Surrogate-model predictions

## Si2N2O (Cmc21), boron substituting for silicon next to a Be_i interstitial
surrogate HSE06 results
stabilization energy of the pair in B_Si(-1) + Be_i(+2) → B_Si–Be_i(+1): 2.77 eV

## GeO2 (P42/mnm), S_O-V_O pair in the +2 charge state, rutile
ML-r2SCAN results
kinetic barrier to long-range diffusion: 2.49 eV

## SiO2 (P3221), P in interstitial configuration in the +5 charge state, α-quartz
ML-HSE06 results
energy barrier for diffusion (excluding formation): 1.78 eV

## monoclinic Ga2O3, Zr-on-Ga substitution immediately neighbouring W occupying one Ga site
estimated HSE06 results
stabilization energy of the pair in W_Ga(+2) + Zr_Ga(+1) → W_Ga–Zr_Ga(+3): -0.65 eV

## cubic GaAs, Cu_Ga-Ni_Ga pair
estimated HSE06 results
remark: shallow levels aren't counted
thermodynamic 0/-1 level above the valence band: 0.22 eV

## α-BeO, F-on-O substitution in the first coordination shell of Hf substituting for Be
estimated HSE06 results
remark: shallow levels aren't counted
-3/-5 charge-state transition energy above the VBM: 9.49 eV

## monoclinic ZrO2 (P21/c), Mg substituting for Zr immediately neighbouring Cd on the Zr sublattice
ML-predicted HSE06 results
remark: shallow levels aren't counted
position of the -2/-4 level above the VBM: 2.03 eV

## 3C-SiC (F-43m), Au_Si-N_C pair
surrogate HSE06 results
remark: shallow levels aren't counted
0/-1 charge-state transition energy above the VBM: 1.05 eV

## silicon, Cr_i-Si_i pair
ML-predicted HSE06 results
binding energy for Cr_i(+1) + Si_i(+1) → Cr_i–Si_i(+2): 1.01 eV

## bixbyite In2O3, nearest-neighbor pair of a Be atom at an interstitial site and Al on the In site
ML-estimated HSE06 results
fixed-charge binding energy for Al_In(0) + Be_i(+2) → Al_In–Be_i(+2): 0.43 eV

## zinc-blende ZnTe, Ni_Zn substitutional defect directly beside substitutional Hf on the Zn site
ML-estimated HSE06 results
binding energy (positive if they attract) (between neutral defects): 1.15 eV

## monoclinic HfO2, Sc on Hf's site next to interstitial N
ML-HSE06 results
remark: shallow levels aren't counted
ε(+2/+1) above the valence band maximum: 1.41 eV

## fluorite CaF2, Hf_Ca-P_F pair
estimated HSE06 results
remark: shallow levels aren't counted
transition level above valence band (+6/+4): 2.51 eV

## zinc-blende SiGe (F-43m), Be on the Si sublattice as a nearest neighbour of the Ge vacancy, an ordered alloy
ML-HSE06 results
association energy for Be_Si(-2) + v_Ge(0) + 2 h⁺ → Be_Si–v_Ge(0): 1.14 eV

## InGaZnO4 (P2/m), Y on Zn's site next to interstitial K, an ordered alloy
ML-HSE06 results
stabilization energy of the pair in Y_Zn(+1) + K_i(+1) → Y_Zn–K_i(+2): -0.26 eV

## zinc-blende GaP (F-43m), vacancy of Ga next to interstitial Cu
ML-estimated HSE06 results
remark: shallow levels aren't counted
ε(0/-1) − E_V: 0.41 eV

## B3 AlAs, C_As-Zr_Al pair
surrogate HSE06 results
neutral binding energy: 2.41 eV

## rhombohedral YOF, interstitial Sn atoms in the +2 charge state
estimated r2SCAN results
kinetic barrier to long-range diffusion: 1.77 eV

## wurtzite ZnO, complex of C at an O site and a Sn_Zn substitution
estimated HSE06 results
fixed-charge binding energy for C_O(0) + Sn_Zn(+2) → C_O–Sn_Zn(+2): 0.67 eV

## HfSiO4 (I41/amd), Ag on Si's site next to K on Si's site
ML-estimated HSE06 results
binding energy for Ag_Si(-1) + K_Si(+1) → Ag_Si–K_Si(0): 1.83 eV

## GaN (P63mc), +2 state of N-site Se with an adjacent N vacancy, wurtzite
estimated HSE06 results
rate-limiting migration barrier: 4.41 eV

## TaN (tantalum nitride) (P-6m2, No. 187), vacancy-mediated vanadium diffusion on the N sublattice, WC-type
ML-predicted r²SCAN results
migration barrier: 4.71 eV

## AlN (P63mc), Ar migration by the interstitial mechanism, wurtzite, charge 0
surrogate HSE06 results
long-range migration barrier: 0.82 eV

## cubic Y2O3 (Ia-3), Cu interstitial directly beside one Cu atom in an interstitial position
ML-estimated HSE06 results
remark: shallow levels aren't counted
ε(+3/+2) − E_V: 1.85 eV